Approximate values from a learned model for possibly hypothetical materials (not first-principles results):

Formula & Method & Remark & Band offset CBM(second layer) − CBM(first layer) [eV] \\
\hline
junction between In$_{0.8125}$Ga$_{0.1875}$As$_{0.6875}$P$_{0.3125}$ and InAs, pseudomorphic on In$_{0.375}$Al$_{0.625}$As(001) & ML-HSE06 + spin-orbit coupling & this method failed a lab check & -0.19 \\
junction between In$_{0.25}$Al$_{0.6875}$Ga$_{0.0625}$As$_{0.75}$P$_{0.25}$ and Zn$_{0.6875}$Cd$_{0.3125}$S$_{0.25}$Te$_{0.75}$, pseudomorphic on InP(001) & ML-HSE06 + spin-orbit coupling & this method failed a lab check & -0.03 \\
junction between Ge$_{0.90625}$Si$_{0.09375}$ and Sn$_{0.0625}$Si$_{0.9375}$, pseudomorphic on Si$_{0.5}$Ge$_{0.5}$(001) & ML-HSE06 + spin-orbit coupling & this method failed a lab check & -0.52 \\
junction between In$_{0.25}$Al$_{0.75}$As$_{0.625}$P$_{0.375}$ and Ga$_{0.75}$Al$_{0.25}$As, pseudomorphic on GaAs(001) & ML-HSE06 + spin-orbit coupling & this method failed a lab check & 0.06 \\
junction between GaP$_{0.1875}$As$_{0.8125}$ and In$_{0.3125}$Al$_{0.6875}$As$_{0.0625}$P$_{0.9375}$, pseudomorphic on GaAs(110) & ML-HSE06 + spin-orbit coupling & this method failed a lab check & 0.00 \\
junction between Zn$_{0.5}$Hg$_{0.5}$S and ZnSe, pseudomorphic on GaP(001) & ML-HSE06 + spin-orbit coupling & this method failed a lab check & 1.07 \\
junction between In$_{0.625}$Al$_{0.375}$As$_{0.25}$P$_{0.75}$ and InP$_{0.8125}$As$_{0.1875}$, pseudomorphic on GaSb(001) & ML-HSE06 + spin-orbit coupling & this method failed a lab check & -0.39 \\
GaAs0.25P0.75/Al0.5Ga0.5As on GaAs(001) & ML-HSE06 + spin-orbit coupling & this method failed a lab check & 0.22 \\